Al(001) on C(110) (diamond structure)
functional: ML-r²SCAN+rVV10 with HSE06 band edges
Φ_Bn: 4.14 eV

LiGaO2(100) (β-NaFeO2 structure) covered by Bi(0001)
functional: ML-r²SCAN+rVV10 with HSE06 band edges
Φ_Bn: 1.79 eV

YPO4(100) (zircon structure) covered by Zr(0001)
functional: ML-r²SCAN+rVV10 with HSE06 band edges
Φ_Bn: 2.86 eV

V(110) on Li3PO4(110) (lithiophosphate structure)
functional: ML-r²SCAN+rVV10 with HSE06 band edges
Φ_Bn: 3.49 eV

CuAu(101) on Hf-ended SrHfO3(101) (orthorhombic perovskite structure)
functional: ML-r²SCAN+rVV10 with HSE06 band edges
Φ_Bn: 2.90 eV

C(110) (diamond structure) covered by Fe(110)
functional: ML-r²SCAN+rVV10 with HSE06 band edges
Φ_Bn: 4.03 eV

CaMoO4(112) (scheelite structure) covered by Cr(110)
functional: ML-r²SCAN+rVV10 with HSE06 band edges
Φ_Bn: 0.56 eV

ThO2(110) (fluorite structure) covered by Re(0001)
functional: ML-r²SCAN+rVV10 with HSE06 band edges
Φ_Bn: 2.77 eV

GeO2(110) (rutile structure) covered by TiAl(101)
functional: ML-r²SCAN+rVV10 with HSE06 band edges
Φ_Bn: 0.48 eV

SnO2(100) (rutile structure) covered by Ag(111)
functional: ML-r²SCAN+rVV10 with HSE06 band edges
Φ_Bn: -0.56 eV

Y2SiO5(001) (X2 oxyorthosilicate structure) covered by Zr(0001)
functional: ML-r²SCAN+rVV10 with HSE06 band edges
Φ_Bn: 2.16 eV

LaInO3(100) (orthorhombic perovskite structure) covered by Ir(001)
functional: ML-r²SCAN+rVV10 with HSE06 band edges
Φ_Bn: 1.76 eV